Machine-learning estimates, not calculations

compound & symmetry & case & theory & remark & result \\
\hline
2H-WSe2 & P63/mmc & B on W's site next to interstitial F & ML-HSE06 hybrid DFT & shallow levels aren't counted & transition level above valence band (-2/-3) 1.17 eV \\
monoclinic zirconia & - & Mn$_{\mathrm{Zr}}$–N$_{\mathrm{O}}$ center & ML-HSE06 hybrid DFT & shallow levels aren't counted & transition level above valence band (+2/0) 2.2 eV \\
alpha-alumina & R$\bar{3}$c & C$_{\mathrm{Al}}$–In$_{\mathrm{Al}}$ center & surrogate HSE06 hybrid DFT & shallow levels aren't counted & transition level above valence band (+3/+2) 0.2 eV \\
hafnon (hafnium silicate) & - & Ti$_{\mathrm{Si}}$–Zr$_{\mathrm{Si}}$ center & surrogate HSE06 hybrid DFT & shallow levels aren't counted & transition level above valence band (+2/+1) 0.02 eV \\
zinc-blende SiGe & F-43m & O on Si's site next to P on Ge's site, an ordered alloy & ML-estimated HSE06 hybrid DFT & shallow levels aren't counted & transition level above valence band (0/-1) 0.71 eV \\
Si$_2$N$_2$O (disilicon dinitride oxide) & Cmc2$_1$ & Fe$_{\mathrm{Si}}$–O$_{\mathrm{N}}$ center & ML-predicted HSE06 hybrid DFT & shallow levels aren't counted & transition level above valence band (+1/0) 0.14 eV \\
zinc blende indium phosphide & - & Ga$_{\mathrm{In}}$–P$_{\mathrm{In}}$ center & estimated HSE06 hybrid DFT & shallow levels aren't counted & transition level above valence band (+1/0) 1.04 eV \\
HfZrO$_4$ (HZO) & Pc & Y$_{\mathrm{Zr}}$–V$_{\mathrm{Zr}}$ center, alloy in an ordered configuration & ML-HSE06 hybrid DFT & shallow levels aren't counted & transition level above valence band (-2/-3) 1.89 eV \\